A fitted model's guesses

Q: What does ML-r2SCAN+rVV10 give for rhombohedral KTbS2(0001) with a cubic YSe(100) overlayer (remark: this method failed a lab check)?
A: The work per unit area to separate the interface into two free surfaces is 0.19 J/m^2.

Q: What does ML-r2SCAN+rVV10 give for a-Zr0.37Al0.33Hf0.3O1.18N0.44 (remark: a learned potential made the glass)?
A: The E-modulus is 155 GPa.

Task: estimate the ML-r²SCAN result for a (11-22)-oriented MgW2N4 surface (P63/mmc).
Answer: work function Φ 5.08 eV

Task: estimate the ML-DD-RSH-CAM result for a Se-on-Ge antisite in GeSe2 (I41/acd) (remark: further charges may be stable).
Answer: charge-state transition level (+/0) referenced to the VBM 0.99 eV

Q: What does ML-r2SCAN+rVV10 give for Cu3Sn2O5 (P21/c)?
A: The heat of formation is -1.19 eV per atom.

Q: What does ML-r2SCAN+rVV10 give for hexagonal Al5C3N(0001) with a cubic Co2FeAl(110) overlayer (remark: this method failed a lab check)?
A: The work per unit area to separate the interface into two free surfaces is 1.59 J/m^2.

Q: What does ML-r²SCAN give for a (01-12)-oriented HfAl4C4 surface (P3m1)?
A: The specific surface energy is 1.77 J/m^2.

Q: What does ML-r²SCAN give for SrCo2Ag2 (I4/mmm)?
A: The plasma frequency ωp is 4.03 eV.